Surrogate-model predictions

A pair made of Li on the Hf site and interstitial Hf (Li_Hf–Hf_i) in monoclinic HfO2 (space group P21/c) was studied in estimated DFT-HSE06 (remark: shallow levels aren't counted), where its transition level above valence band (+1/0) equals 4.19 eV.
Within estimated DFT-HSE06, Mg on Si's site next to interstitial C in diamond cubic Si (space group Fd-3m) (remark: shallow levels aren't counted) is found to have a transition level above valence band (0/-1) of 0.8 eV.